Properties predicted by machine learning (not first-principles results).

## junction between AlP and InGaAs (25% In), strained to GaAs0.4375P0.5625 (001)
ML-HSE06 with spin–orbit coupling results
predicted bandgap of AlP: 2.09 eV